Approximate values from a learned model for real and hypothetical materials

- trigonal sodium bismuth selenide (NaBi₂Se) (P3m1): ML-r²SCAN+rVV10 interband contribution to ε2 at 1.25 eV 6.3
- tetragonal lutetium phosphate (LuPO₄) (I4₁/amd): ML-DFT-r2SCAN real part of the refractive index 1.77
- BaCaZn2Si2 (P-3m1): ML-DFT-r2SCAN 44 component of the elastic stiffness tensor in Voigt notation 35.6 GPa
- Yb4In11Cu4Ni2Ag6 (C2/m): ML-DFT-r2SCAN quasi-static Q_LSPR (−ε1/ε2) at 633 nm 0.63
- monoclinic rubidium magnesium chloride (Rb₂Mg₃Cl₈) (C2/m): ML-r²SCAN+rVV10 shifted to the HSE06 gap zero-frequency electronic refractive index 1.61
- hexagonal Zr-Ta-Ru compound Zr₂Ta₃Ru (P6₃/mmc): ML-DFT-r2SCAN negative ratio of transverse to axial strain 0.318
- CsBi(WO4)2 (R-3): ML-r²SCAN shifted to the HSE06 gap ordinary-ray index of refraction at a wavelength of 589 nm 1.94
- Pb3SbTe2 (Immm): ML-r²SCAN+rVV10 solar absorptance at zero transmittance 34.1 %
- HfMoCu (Imma): ML-DFT-r2SCAN DOS at EF 0.75 per eV per atom
- monoclinic yttrium telluride (Y₅Te₂) (C2/c): ML-DFT-r2SCAN net magnetization 0.002 Bohr magnetons per atom
- rhombohedral cesium lithium mercury bromide (CsLiHg₂Br₆) (R-3): ML-r²SCAN+rVV10 valence-band hole effective mass within the ab plane 2.43 m_0
- P6/mmm ZrB₂ (10-11) with a Pnma NiSi (001) overlayer, lattice match 3: ML-r²SCAN+rVV10 contact potential 0.45 eV